Estimates, from a fitted model

For each compound: ML-estimated elastic constant c13 [gigapascals]; ML-estimated atomic volume [Å³]; ML-estimated tensile modulus [gigapascals]
CaCd2, 28.0 25.7 56
YbRu2Si1.94Ge0.06, 88 16.16 170
SrMgC2O6, 55 11.31 100
Zn2NiI6, 10.0 34.1 22
Mn3.3Sn0.7, 34.8 14.60 140
Sc0.15In0.85N, 107 15.01 150
Al0.63Sc0.37N, 127 11.24 240
LiTaSe3, 22.6 21.6 50